{"formula": "K3As", "sg": "#185", "case": "C substitutional on As (CAs)", "xc": "ML-r2SCAN with HSE06 band edges", "remark": "further charges may be stable", "acceptor ionization energy (0/-1) [eV]": 1.25}
{"formula": "junction between β-Al1.5In0.25Ga0.25O3 and β-Al1.25In0.25Ga0.5O3 on β-Ga2O3(001)", "xc": "an ML model of a dielectric-dependent hybrid + spin-orbit coupling", "remark": "this method failed a lab check", "conduction band lineup (second layer measured from the first layer) [eV]": -0.21}